amorphous Si53Al47 oxynitride with 43% N / ML-r2SCAN+rVV10 (remark: a learned potential made the glass) / formation energy relative to the pure elements -2.2 eV atom⁻¹
AgCu₇ [Fm3̄m] / ML-DFT-r2SCAN / bulk modulus 151 GPa
Cu₂ZnSnS₄ [I4̄2m], Cr(Cu) defect / an ML model of the study of a defect (r2SCAN, against HSE06's band edges) (remark: further charges may be stable) / defect formation energy at mid-gap under the most favorable growth conditions 1.6 eV
RuIn₂ [Fddd], (311) face / ML-DFT-r2SCAN / surface energy 1.1 J/m²
PbTiO₃/KTa₀.₇₅Nb₀.₂₅O₃ heterojunction, (001) orientation, at the in-plane lattice constant of SrZr₀.₅Ti₀.₅O₃ / an ML model of a dielectric-dependent hybrid with spin–orbit coupling (remark: this method failed a lab check) / conduction band step from PbTiO₃ to KTa₀.₇₅Nb₀.₂₅O₃ 0.0 eV
a-SiO₂/(La,Nb)O_x/a-HfO₂ (interlayer with La:Nb = 50:50 and 10.9×10¹⁴ cations cm⁻²) / ML-DFT-r2SCAN (remark: a learned potential made the glass; this method failed a lab check; the HfO2 is largely crystalline) / shift in threshold voltage -0.37 V
Ag₂TaO₂(PO₄) [C2/m], (311̄) face, from the bulk band edges / ML-DFT-r2SCAN / ionization potential (IP) 6.7 eV
Fm-3m ThO2(110) on P42/mnm MnO2(110) / ML-r2SCAN+rVV10 (remark: this method failed a lab check) / interface separation energy 1.0 J/m²